Properties predicted by machine learning for possibly hypothetical materials (not calculations).

Compound, Symmetry, Case, Method, Ionization potential [eV]
CdSc4O7(3 1 -1), C2/c, -, ML-r²SCAN, 6.14
NaCaFeN2(11-20), P3m1, -, ML-r²SCAN, 2.37
ordered Ca2Mg0.5Zn0.5O3(0 1 0), Pm, -, ML-r²SCAN, 4.31
CaHgTe2(1 0 1), I-4, -, ML-r2SCAN+rVV10, 5.51
C12H16N6Zn, Fddd, (010) surface, ML-r²SCAN, 5.29
Y6TiFeAgO13, P1, (-431) surface, ML-r²SCAN, 4.78
BaYAuSe2S, Cmcm, (010) surface, ML-r2SCAN+rVV10, 3.01
C10H11ClN3O4P(1 1 1), P-1, -, ML-r²SCAN, 6.07
TaNbO5, P21/c, (21-1) surface, ML-r2SCAN+rVV10, 7.66
CsGdF4(1 0 -1), P2_1/m, -, ML-r2SCAN+rVV10, 7.21
BaAsO2(PO4), P2_1/c, (1 0 -2)-oriented surface, ML-r²SCAN, 7.05
BiSb3S6, R-3m, (0001) surface, ML-r2SCAN+rVV10, 6.14